| crystal | space group | case | method | surface energy [J/m2] |
|---|---|---|---|---|
| Ag2CaCl4 | Pbam | (100) face | ML-r²SCAN | 0.24 |